According to ML-r2SCAN+SOC, trigonal LuRb2ScTe4 (#164) has a SOC-induced spin-splitting parameter α (conduction band) of 0.0000 eV Å.
At the ML-r2SCAN level, cubic Fe6Ga6Ta (#223) shows a universal anisotropy index A^U of 0.58.
At the ML-r2SCAN level, FeAg5Ru4 (P4/mmm) shows an E_coh (SOC) of 4.11 eV atom⁻¹.
According to ML-r2SCAN+rVV10 with HSE06 band edges, PbZrO3(011)/PbZrO3(001) has a conduction band discontinuity ΔE_c (positive if higher in the film) of 0.08 eV.
At the ML-HSE06 level, C4H4N6S4Ba (P212121) shows an estimated direct gap E_g^dir of 4.14 eV.
At the ML-r2SCAN+U level, Mn2CrSbO6 (P21/c) shows a gravimetric heat capacity at constant volume (298 K) of 0.506 J g⁻¹ K⁻¹.
According to ML-r2SCAN, tetragonal Co8CrZr3 (#99) has a reflectance at the dip of 54.8 %.
At the ML-HSE06+SOC level, In0.0625Al0.5625Ga0.375As/In0.5Ga0.5P on GaSb(001) shows an estimated band gap E_g of the first layer of 0.76 eV.